Machine-learning estimates, not calculations

At the surrogate r2SCAN+rVV10 level, YbHg(110) grown on Pd<sub>4</sub>Se(100) shows a W<sub>sep</sub> of 3.3 J/m2.
At the surrogate r2SCAN+rVV10 level, Ru(10-11) grown on TiH<sub>2</sub>(101) shows a W<sub>sep</sub> of 3.84 J/m2.
According to surrogate r2SCAN+rVV10, V<sub>3</sub>B<sub>2</sub>(201) grown on SrPd<sub>2</sub>(100) has a W<sub>sep</sub> of 2.91 J/m2.
According to surrogate r2SCAN+rVV10, rhombohedral perovskite-type LaAlO<sub>3</sub>(10−14) covered by Cu(111) (remark: this method failed a lab check: a work of adhesion's change between two substrates) has a W<sub>sep</sub> of 1.06 J/m2.